Surrogate-model predictions

* Si (elemental silicon), chlorine at a substitutional site complexed with an interstitial iron atom (Cl_{Si}–Fe_{i}): estimated HSE06 binding energy (positive if they attract) (between neutral defects) 1.17 eV
* h-BN in P63/mmc, N on B's site next to interstitial K: surrogate HSE06 (remark: shallow levels aren't counted) transition level above valence band (+1/0) 2.91 eV
* ZrSiO4 in I41/amd, Y on Zr's site next to interstitial vanadium (V, which isn't a vacancy): estimated HSE06 (remark: shallow levels aren't counted) transition level above valence band (+2/+1) 2.71 eV
* A-type lanthanum(III) oxide, titanium on the lanthanum site complexed with an interstitial chromium atom (Ti_{La}–Cr_{i}): estimated HSE06 (remark: shallow levels aren't counted) transition level above valence band (0/-1) 4.34 eV
* Al2O3 in R-3c, K migration by the vacancy mechanism, corundum, on Al's site, paired with a vacancy of Al, charge -5: ML-predicted r2SCAN migration barrier 2.74 eV
* wurtzite ZnO in P63mc, Se on O's site next to Ta on Zn's site: estimated HSE06 binding energy (positive if they attract) (Se_O(0) + Ta_Zn(+3) → Se_O–Ta_Zn(+3)) -0.03 eV
* monoclinic ZrO2 in P21/c, Ga on Zr's site next to interstitial O: surrogate HSE06 (remark: shallow levels aren't counted) transition level below conduction band (+1/0) 3.82 eV
* InP (indium monophosphide), boron on the indium site complexed with gallium on the indium site (B_{In}–Ga_{In}): ML-predicted HSE06 binding energy (positive if they attract) (B_In(0) + Ga_In(0) → B_In–Ga_In(0)) -0.08 eV
* bixbyite yttrium(III) oxide in Ia-3, chlorine diffusing interstitially, q = +3: ML-estimated r2SCAN migration barrier 1.9 eV
* zinc-blende Si0.5Ge0.5 in F-43m, barium on the germanium site complexed with an interstitial vanadium atom, an ordered alloy: ML-predicted HSE06 binding energy (positive if they attract) (Ba_Ge(-2) + vanadium_i(+1) → Ba_Ge–vanadium_i(-1)) 1.3 eV
* HfZrO4 in Pc, Y on Hf's site next to a vacancy of Zr, an ordered alloy: estimated HSE06 (remark: shallow levels aren't counted) transition level above valence band (-2/-3) 1.91 eV
* bixbyite indium sesquioxide in Ia-3, cobalt diffusing interstitially, q = +1: ML-HSE06 migration barrier 0.88 eV
* 4H-SiC in P63mc, O on C's site next to Se on C's site: ML-HSE06 (remark: shallow levels aren't counted) transition level above valence band (+1/0) 2.67 eV
* romarchite (tin(II) oxide), gallium on the tin site complexed with silicon on the tin site (Ga_{Sn}–Si_{Sn}): estimated HSE06 (remark: shallow levels aren't counted) transition level above valence band (+1/0) 0.2 eV
* diamond (carbon), silicon at a substitutional site complexed with an interstitial vanadium atom: ML-predicted HSE06 (remark: shallow levels aren't counted) transition level above valence band (+1/0) 3.49 eV
* rhombohedral lithium metatantalate in R3c, V_{O}-mediated S_{O} diffusion, q = 0: ML-estimated HSE06 migration barrier 3.59 eV
* cassiterite (tin(IV) oxide), iron on the tin site complexed with zinc on the tin site (Fe_{Sn}–Zn_{Sn}): estimated HSE06 binding energy (positive if they attract) (Fermi level at the valence band's top) 0.21 eV
* beta-gallia, beryllium on the gallium site complexed with yttrium on the gallium site (Be_{Ga}–Y_{Ga}): ML-HSE06 binding energy (positive if they attract) (Fermi level at mid-gap) 0.26 eV
* AlN (aluminium nitride), beryllium on the aluminum site complexed with an interstitial vanadium atom: ML-predicted HSE06 binding energy (positive if they attract) (Fermi level at mid-gap) 1.98 eV
* rutile germanium oxide in P42/mnm, silicon on the oxygen site complexed with tin on the germanium site (Si_{O}–Sn_{Ge}): ML-predicted HSE06 binding energy (positive if they attract) (Si_O(0) + Sn_Ge(0) → Si_O–Sn_Ge(0)) 0.15 eV
* zinc-blende boron monoarsenide in F-43m, V_{B}-mediated Lu_{B} diffusion, q = -1: surrogate r2SCAN migration barrier 3.78 eV
* HfSiO4 in I41/amd, In on Si's site next to Zn on Hf's site: estimated HSE06 (remark: shallow levels aren't counted) transition level above valence band (0/-1) 0.88 eV
* MgO (magnesium monoxide), germanium on the magnesium site complexed with phosphorus on the oxygen site (Ge_{Mg}–P_{O}): ML-HSE06 binding energy (positive if they attract) (Ge_Mg(+2) + P_O(-1) → Ge_Mg–P_O(+1)) 2.59 eV
* polar orthorhombic hafnium dioxide in Pca21, iron diffusing interstitially, q = 0: ML-predicted r2SCAN migration barrier 1.55 eV